AgCo₆Sb₅ (C2/m) by ML-r2SCAN meta-GGA → energy of formation 0.1 eV per atom
CaMn₇Se₁₂ (Cmcm) by ML-r2SCAN meta-GGA → shear modulus 22 GPa
B2W2O9 (P-1), (010) surface, from the bulk band edges by ML-r2SCAN meta-GGA → ionization potential 8.4 eV
Na2MgSnBr6 (P4/mmm) by ML-r²SCAN+rVV10 → hole mass 0.3 m_e